Machine-learning estimates, not calculations

We ran surrogate hybrid DFT (HSE06) on the B-Na pair (B_Al–Na_Al) in 2H-AlN and found that its binding energy (positive if they attract) (between neutral defects) is 0.9 eV. When Cl on N's site next to Sc on Ga's site in wurtzite GaN [P63mc] is calculated with ML-predicted hybrid DFT (HSE06), the binding energy (positive if they attract) (Cl_N(+2) + Sc_Ga(0) → Cl_N–Sc_Ga(+2)) is 0.18 eV. When Nb on Zr's site next to Se on O's site in monoclinic ZrO2 [P21/c] is calculated with estimated hybrid DFT (HSE06), the binding energy (positive if they attract) (Fermi level at the conduction band's bottom) is 0.45 eV. When the Re-Ta pair (Re_Ti–Ta_Ti) in anatase TiO2 [No. 141] is calculated with surrogate hybrid DFT (HSE06), the binding energy (positive if they attract) (Fermi level at the conduction band's bottom) is 0.01 eV. When the B-F pair (B_Sc–F_O) in bixbyite Sc2O3 is calculated with ML-hybrid DFT (HSE06), the binding energy (positive if they attract) (B_Sc(-1) + F_O(0) → B_Sc–F_O(-1)) is 1.35 eV. When the Ti-vacancy pair (Ti_W–Va_Se) in 2H-WSe2 [No. 194] is calculated with ML-estimated hybrid DFT (HSE06), the binding energy (positive if they attract) (Ti_W(0) + v_Se(0) → Ti_W–v_Se(0)) is 0.38 eV. When the In-K pair (In_Hf–K_Hf) in monoclinic HfO2 is calculated with surrogate hybrid DFT (HSE06), the binding energy (positive if they attract) (In_Hf(-1) + K_Hf(+1) → In_Hf–K_Hf(0)) is 0.91 eV. We ran estimated hybrid DFT (HSE06) on the Ca-N pair (Ca_La–N_i) in hexagonal La2O3 and found that its binding energy (positive if they attract) (Ca_La(-1) + N_i(+3) → Ca_La–N_i(+2)) is 1.11 eV. We ran ML-estimated hybrid DFT (HSE06) on La on B's site next to Si on B's site in cubic BAs [F-43m] and found that its binding energy (positive if they attract) (between neutral defects) is -0.04 eV. We ran ML-estimated hybrid DFT (HSE06) on Na on Hf's site next to a vacancy of Zr in HfZrO4 [Pc] (an ordered alloy) and found that its binding energy (positive if they attract) (between neutral defects) is 1.46 eV. We ran ML-predicted hybrid DFT (HSE06) on the Be-F pair (Be_Cd–F_Te) in zincblende CdTe [No. 216] and found that its binding energy (positive if they attract) (Be_Cd(0) + F_Te(+1) → Be_Cd–F_Te(+1)) is 0.11 eV. We ran estimated hybrid DFT (HSE06) on Na on Ga's site next to Sn on Ga's site in zinc-blende GaAs [F-43m] and found that its binding energy (positive if they attract) (Na_Ga(-1) + Sn_Ga(+1) → Na_Ga–Sn_Ga(0)) is 0.37 eV. When the Be-I pair (Be_Si–I_O) in alpha-quartz SiO2 is calculated with ML-estimated hybrid DFT (HSE06), the binding energy (positive if they attract) (Fermi level at the valence band's top) is 5.33 eV. We ran ML-predicted hybrid DFT (HSE06) on a vacancy of Al next to interstitial O in rhombohedral LaAlO3 [R-3c] and found that its binding energy (positive if they attract) (v_Al(-3) + O_i(-2) → v_Al–O_i(-5)) is -0.46 eV. We ran surrogate hybrid DFT (HSE06) on the Li-Y pair (Li_Ti–Y_Ti) in tetragonal SrTiO3 and found that its binding energy (positive if they attract) (Fermi level at the conduction band's bottom) is -0.24 eV. We ran estimated hybrid DFT (HSE06) on the C-Mg pair (C_Si–Mg_Si) in beta-Si3N4 [No. 176] and found that its binding energy (positive if they attract) (C_Si(0) + Mg_Si(-1) → C_Si–Mg_Si(-1)) is 1.2 eV.